Estimated by a model fitted to DFT

compound & theory & remark & result \\
\hline
rhombohedral B₆As(101̄1)/cubic ScPtSb(110) junction & ML-r2SCAN+rVV10 & - & ideal work of separation (W_sep) 2.37 J m-2 \\
pyrochlore Ca₂Nb₂O₇(110)/monoclinic PbTi₃O₇(100) junction & ML-r2SCAN+rVV10 & - & ideal work of separation (W_sep) 1.13 J m-2 \\
Fm-3m Ir(100) on Fm-3m Co2FeGa(100) & ML-r2SCAN+rVV10 & - & ideal work of separation (W_sep) 5.99 J m-2 \\
tetragonal Mn₂Au(001)/cubic BaMoO₃(100) junction & ML-r2SCAN+rVV10 & - & ideal work of separation (W_sep) 2.5 J m-2 \\
orthorhombic ZrSi(010)/SiO₂(001) (P4₁2₁2) junction & ML-r2SCAN+rVV10 & this method failed a lab check: work of separation & ideal work of separation (W_sep) 1.44 J m-2 \\
orthorhombic RuP₂(010)/rhombohedral B₆P(011̄2) junction & ML-r2SCAN+rVV10 & - & ideal work of separation (W_sep) 4.1 J m-2 \\
hexagonal ZrB₂(112̄0)/L10 MnPt(001) junction & ML-r2SCAN+rVV10 & - & ideal work of separation (W_sep) 3.85 J m-2 \\
Cd(0001)/ZnO(112̄0) & ML-r2SCAN+rVV10 & this method failed a lab check: a work of adhesion's change between two substrates & separation work 0.85 J m-2 \\